Learned estimates of DFT results (not calculations)

crystal & theory & remark & ε$_s$ \\
\hline
amorphous Si$_{19.7}$Ge$_{11.4}$Ba$_{3.4}$O$_{65.5}$ & ML-r2SCAN meta-GGA & a learned potential made the glass & 5.76 \\
amorphous W$_{23.3}$Zr$_{2.3}$O$_{74.4}$ & ML-r2SCAN meta-GGA & a learned potential made the glass & 12.0 \\
amorphous Ti60Al25P15 oxide & ML-r2SCAN meta-GGA & a learned potential made the glass & 16.1 \\
amorphous Si$_{26.1}$Al$_{9.7}$O$_{59.1}$N$_{5.1}$ & ML-r2SCAN meta-GGA & a learned potential made the glass & 4.94 \\
amorphous Zn$_{32}$In$_{9.7}$Ga$_{4.6}$O$_{53.6}$ & ML-r2SCAN meta-GGA & a learned potential made the glass & 13.2 \\
amorphous La$_{15.8}$Ca$_{13.3}$Zr$_{11.3}$O$_{59.6}$ & ML-r2SCAN meta-GGA & a learned potential made the glass & 21.3 \\
amorphous Al40Hf36Y24 oxynitride with 13% N & ML-r2SCAN meta-GGA & a learned potential made the glass & 15.8 \\
amorphous Hf$_{22.4}$Al$_{15.6}$O$_{49.6}$N$_{12.4}$ & ML-r2SCAN meta-GGA & a learned potential made the glass & 16.6 \\
amorphous La35As4Se61 & ML-r2SCAN meta-GGA & a learned potential made the glass & 23.7 \\
amorphous Hf62Al20Bi18 oxide & ML-r2SCAN meta-GGA & a learned potential made the glass & 18.9 \\
amorphous Al$_{26.8}$Zr$_{10.4}$La$_6$O$_{30.7}$N$_{26.1}$ & ML-r2SCAN meta-GGA & a learned potential made the glass & 16.7 \\
amorphous Hf39Nb31Ti30 oxide & ML-r2SCAN meta-GGA & a learned potential made the glass & 22.6 \\
amorphous Si$_{28}$B$_{9.3}$O$_{47.6}$N$_{15}$ & ML-r2SCAN meta-GGA & a learned potential made the glass & 4.44 \\
amorphous Ga$_{26.4}$Ge$_{8.3}$Si$_3$O$_{62.3}$ & ML-r2SCAN meta-GGA & a learned potential made the glass & 9.8 \\
amorphous Al$_{32.6}$Nb$_{5.3}$O$_{62.1}$ & ML-r2SCAN meta-GGA & a learned potential made the glass & 10.6 \\
amorphous hafnium-carbon-nitrogen-hydrogen (48 at.% Hf, 16 at.% C, 22 at.% N and 14 at.% H, density 2.229 g/cm³) & ML-r2SCAN meta-GGA & a learned potential made the glass & 16.7 \\
amorphous Sn$_{19.8}$Zr$_{8.3}$In$_{4.5}$Zn$_{2.1}$O$_{65.2}$ & ML-r2SCAN meta-GGA & a learned potential made the glass & 16.4 \\
amorphous Si$_{27.4}$Zr$_{9.1}$O$_{44.4}$N$_{19}$ & ML-r2SCAN meta-GGA & a learned potential made the glass & 8.5 \\
amorphous Ta$_{21.2}$La$_{7.8}$Sn$_{2.2}$O$_{68.9}$ & ML-r2SCAN meta-GGA & a learned potential made the glass & 19.4 \\
amorphous Sn$_{17}$Zr$_{16.3}$O$_{66.7}$ & ML-r2SCAN meta-GGA & a learned potential made the glass & 17.9 \\
amorphous Sn$_{27.7}$Na$_{11.3}$O$_{61}$ & ML-r2SCAN meta-GGA & a learned potential made the glass & 12.8 \\
amorphous Si40La32Pb28 oxide & ML-r2SCAN meta-GGA & a learned potential made the glass & 15.5 \\
amorphous Ge50Al33B17 oxynitride with 10% N & ML-r2SCAN meta-GGA & a learned potential made the glass & 7.34 \\
amorphous SiCN:H (33 at.% Si, 36 at.% C, 5 at.% N and 26 at.% H, density 1.934 g/cm³) & ML-r2SCAN meta-GGA & a learned potential made the glass & 6.78 \\